Rough figures, taken from calculations and perturbed at random

[approximate HSE06] 4H-SiC, complex of germanium in place of one silicon atom and a missing silicon atom (remark: Ge_Si–v_Si can rearrange into a lower defect; v_Si can rearrange into a lower defect): pair binding energy (Ge_Si(0) + v_Si(-1) → Ge_Si–v_Si(-1)) = 0.41 eV
[approximate HSE06] monoclinic HfO2 (P21/c), Cu at an interstitial site and the Si_Hf substitutional defect side by side: neutral binding energy = 2.08 eV
[approximate HSE06] monoclinic Ga2O3, F_O-O_i pair (remark: the host may rearrange around F_O–O_i(+2)): binding energy (attraction positive) for F_O(+1) + O_i(+1) → F_O–O_i(+2) = -0.82 eV
[approximate HSE06] α-Al2O3 (R-3c), C on the O site next to a Ga_Al substitution (remark: C_O–Ga_Al(+6) may not be converged; C_O–Ga_Al(+4) may not be converged): transition level for +6/+4 relative to the VBM = 0.99 eV